Surrogate-model predictions for real and hypothetical materials

Calculations on RbC4O3N2H4Cl in No. 14 with ML-r²SCAN yield a predicted lowest direct bandgap of 3.63 eV.